Neural-network predictions for real and hypothetical materials (not first-principles results).

RuTaO4 [Cmmm] by ML-r2SCAN -> enthalpy of formation -2.16 eV/atom
Al3Te5 [P21/c] by ML-r2SCAN+rVV10 -> enthalpy of formation -0.46 eV/atom
Na4PaS8Y3 [R-3m] by ML-r2SCAN -> enthalpy of formation -2.01 eV/atom
Ca3Pt2Pd3 [Cmcm] by ML-r2SCAN -> enthalpy of formation -0.76 eV/atom